Estimates for ideal, clean interfaces

According to surrogate r2SCAN+rVV10, the hexagonal TaS2(0001)/tetragonal CdSnAs2(110) interface (remark: this method failed a lab check: work of separation) has an ideal work of separation of 0.38 J m-2.
According to surrogate r2SCAN+rVV10, the tetragonal Zr3Te(101)/tetragonal GeO2(110) interface (remark: this method failed a lab check: work of separation) has an ideal work of separation of 2.16 J m-2.
At the surrogate r2SCAN+rVV10 level, the tetragonal Nb5Ge3(101)/cubic LaZn(110) interface shows an ideal work of separation of 2.83 J m-2.
According to surrogate r2SCAN+rVV10, the monoclinic HgCdO2(11-1)/tetragonal Sr4P2O(001) interface has an ideal work of separation of 1.37 J m-2.
At the surrogate r2SCAN+rVV10 level, AgMg(110) on Nb2O5(110) (B-type pentoxide structure) (remark: this method failed a lab check: a work of adhesion's change between two substrates) shows an ideal work of separation of 1.45 J m-2.
At the surrogate r2SCAN+rVV10 level, the hexagonal NiSb(0001)/L12 NbRh3(110) interface shows an ideal work of separation of 4.17 J m-2.
According to surrogate r2SCAN+rVV10, the orthorhombic CoAsS(100)/TiO2(112) (I41/amd) interface has an ideal work of separation of 1.46 J m-2.
According to surrogate r2SCAN+rVV10, the monoclinic Pd7Se2(001)/hexagonal Zn(0001) interface has an ideal work of separation of 2.39 J m-2.
At the surrogate r2SCAN+rVV10 level, Li(110) on a Ti-terminated 211 MAX-structured Ti2GaC(0001) substrate (remark: this method has passed no lab check, and failed one on pairs that react) shows an ideal work of separation of 2.05 J m-2.
At the surrogate r2SCAN+rVV10 level, the bcc Na(110)/C40 NbGe2(10-10) interface shows an ideal work of separation of 1.33 J m-2.
At the surrogate r2SCAN+rVV10 level, the orthorhombic NbB(010)/chalcopyrite MgGeP2(110) interface (remark: this method failed a lab check: work of separation) shows an ideal work of separation of 3.4 J m-2.
At the surrogate r2SCAN+rVV10 level, the cubic TaC(100)/cubic AlSb(110) interface (remark: this method failed a lab check: work of separation) shows an ideal work of separation of 0.93 J m-2.
According to surrogate r2SCAN+rVV10, the bct Pa(110)/bcc Cs(100) interface has an ideal work of separation of 0.71 J m-2.
According to surrogate r2SCAN+rVV10, the tetragonal BaSe3(100)/rhombohedral KYS2(10-11) interface has an ideal work of separation of 0.79 J m-2.
According to surrogate r2SCAN+rVV10, Cmcm ScGe(010) on Im-3m K(111) has an ideal work of separation of 0.6 J m-2.
According to surrogate r2SCAN+rVV10, P63/mmc BN(0001) on P21/c As2Se3(010) has an ideal work of separation of 0.25 J m-2.
At the surrogate r2SCAN+rVV10 level, the marcasite-type CuSe2(001)/orthorhombic CsCuO(110) interface (remark: this method failed a lab check: work of separation) shows an ideal work of separation of 0.5 J m-2.
At the surrogate r2SCAN+rVV10 level, the cubic ScAl3(100)/cubic InP(100) interface (remark: this method failed a lab check: work of separation) shows an ideal work of separation of 2.2 J m-2.
According to surrogate r2SCAN+rVV10, Os(0001) on an Al-terminated 211 MAX-structured V2AlC(0001) substrate (remark: this method has passed no lab check, and failed one on pairs that react) has an ideal work of separation of 4.65 J m-2.
According to surrogate r2SCAN+rVV10, P63/mmc Hf(0001) on Fm-3m ErAs(100) has an ideal work of separation of 2.45 J m-2.
At the surrogate r2SCAN+rVV10 level, the fcc Ac(100)/cubic SrO(100) interface (remark: this method failed a lab check: work of separation) shows an ideal work of separation of 0.75 J m-2.
At the surrogate r2SCAN+rVV10 level, the cubic HfW2(100)/anti-PbCl2-type Cs2S(100) interface (remark: this method failed a lab check: work of separation) shows an ideal work of separation of 1.14 J m-2.
According to surrogate r2SCAN+rVV10, the orthorhombic Sr3As4(110)/rock-salt MgO(100) interface has an ideal work of separation of 0.45 J m-2.
According to surrogate r2SCAN+rVV10, Zn(0001) on Ta3N5(110) (pseudobrookite structure) (remark: this method failed its lab check) has an ideal work of separation of 0.88 J m-2.
At the surrogate r2SCAN+rVV10 level, Imma Ca3GeO(121) on Pnma LaFeO3(100) shows an ideal work of separation of 1.25 J m-2.
At the surrogate r2SCAN+rVV10 level, the tetragonal MoSi2(110)/hexagonal Tm(0001) interface shows an ideal work of separation of 3.66 J m-2.
According to surrogate r2SCAN+rVV10, the α-Pt2Si(101)/paraelectric BaAl2O4(10-10) interface (remark: this method failed a lab check: work of separation) has an ideal work of separation of 1.15 J m-2.
At the surrogate r2SCAN+rVV10 level, the tetragonal FeNi(100)/cubic Si(100) interface (remark: this method failed a lab check: work of separation) shows an ideal work of separation of 3.68 J m-2.
At the surrogate r2SCAN+rVV10 level, the L10 MnPt(110)/B2 TiRe(110) interface shows an ideal work of separation of 4.54 J m-2.
According to surrogate r2SCAN+rVV10, I4/mmm WSi2(001) on Fm-3m Pt(100) has an ideal work of separation of 5.36 J m-2.
According to surrogate r2SCAN+rVV10, the cementite-type Cr3C(011)/tetragonal Ca3BN3(110) interface (remark: this method failed a lab check: work of separation) has an ideal work of separation of 3.18 J m-2.
At the surrogate r2SCAN+rVV10 level, Pnma Nb2C(100) on R-3m RbDyS2(10-11) (remark: this method failed a lab check: work of separation) shows an ideal work of separation of 1.73 J m-2.